# Machine-learning estimates for possibly hypothetical materials (not calculations)

ML-DFT (r2SCAN) run on La3Pt7Pd8 in Cmmm, (010) surface finished: electron work function = 3.9 eV
ML-DFT (LDA) run on Ca5Mn2Zn3Ga2Fe2 in C2/m, (20-1) surface finished: electron work function = 2.9 eV
ML-DFT (r2SCAN) run on Zr-Ti-Re compound ZrTiRe in Imma, (1 0 0)-oriented surface finished: electron work function = 3.8 eV
ML-DFT (r2SCAN) run on Li-Pd compound Li23Pd6 in Fm-3m, (3 3 1)-oriented surface finished: electron work function = 3.0 eV
ML-r2SCAN+rVV10 run on Ca5Au2Ge (calcium gold germanide) in Pbam, (1 0 0)-oriented surface finished: electron work function = 2.7 eV
ML-r2SCAN+rVV10 run on Co3Se (cobalt selenide) in C2/m, (1 1 0)-oriented surface finished: electron work function = 4.5 eV
ML-DFT (r2SCAN) run on Ni-Hf-Al compound Ni2HfAl in Fm-3m, (1 1 0)-oriented surface finished: electron work function = 4.1 eV
ML-r2SCAN+rVV10 run on Mg(20-21) in P6_3/mmc finished: electron work function = 3.8 eV
ML-r2SCAN+rVV10 run on Ca3AuSb (calcium gold antimonide) in P2_1/m, (0 0 1)-oriented surface finished: electron work function = 2.7 eV
ML-r2SCAN+rVV10 run on BaSrCu2Sb2 in P-3m1, (10-12) surface finished: electron work function = 3.2 eV
ML-DFT (r2SCAN) run on Y-Sc-Mg compound YSc3Mg12 in P4/mmm, (1 0 3)-oriented surface finished: electron work function = 3.6 eV
ML-DFT (r2SCAN) run on Fr-Au-Tl compound FrAuTl2 in Cmcm, (0 1 0)-oriented surface finished: electron work function = 2.1 eV
ML-DFT (r2SCAN) run on AgZnSb (silver zinc antimonide) in F-43m, (1 0 0)-oriented surface finished: electron work function = 4.5 eV
ML-DFT (r2SCAN) run on Lu-Mg-Cu compound LuMgCu in P-62m, (10-10)-oriented surface finished: electron work function = 3.3 eV
ML-DFT (r2SCAN) run on Zr-Ti-Nb compound ZrTi2Nb in Pmm2, (1 0 2)-oriented surface finished: electron work function = 3.7 eV
ML-DFT (r2SCAN) run on Rh-Y-Sn compound Rh3Y3Sn4 in Im-3m, (1 1 1)-oriented surface finished: electron work function = 3.8 eV
ML-DFT (r2SCAN) run on Dy6P2Te3Zn(1 1 -2) in C2/m finished: electron work function = 3.3 eV
ML-DFT (r2SCAN) run on Ga2W6N9 in P-62m, (0001) surface finished: electron work function = 4.6 eV
ML-DFT (r2SCAN) run on BaYb3P2 (barium ytterbium phosphide) in C2/m, (1 1 -3)-oriented surface finished: electron work function = 2.6 eV
ML-r2SCAN+rVV10 run on Ca2AlIn3Sn7N8 in P1, (1-11) surface finished: electron work function = 4.0 eV
ML-DFT (LDA) run on Ti20Fe3Cu4N11 (titanium iron copper nitride) in P6_3/mmc, (10-12)-oriented surface finished: electron work function = 3.9 eV
ML-DFT (PBEsol) run on Mn-Cu-Al compound MnCu5Al2 in P4/mmm, (1 1 2)-oriented surface finished: electron work function = 4.8 eV
ML-DFT (r2SCAN) run on Zr-Ga compound Zr3Ga11 in Immm, (1 2 1)-oriented surface finished: electron work function = 4.2 eV
ML-DFT (r2SCAN) run on K3NaRh2O6 in C2/m, (001) surface finished: electron work function = 1.7 eV